Estimates for ideal, clean interfaces

rhombohedral PtTe(0001)/trigonal Mg3Sb2(0001) stack
functional: ML-predicted r2SCAN+rVV10
remark: this method failed a lab check: work of separation
separation work: 0.7 J/m^2

Zr(0001) on LiNbO3(11−20) (lithium niobate structure)
functional: ML-predicted r2SCAN+rVV10
remark: this method failed a lab check: a work of adhesion's change between two substrates
ideal work of separation (W_sep): 2.9 J/m^2

hexagonal Be(10-10)/hexagonal AuSn(0001) stack
functional: ML-predicted r2SCAN+rVV10
separation work: 2.5 J/m^2

Sr(001) on B-terminated AlB2(0001)
functional: ML-predicted r2SCAN+rVV10
remark: this method has passed no lab check, and failed one on pairs that react
ideal work of separation (W_sep): 2.4 J/m^2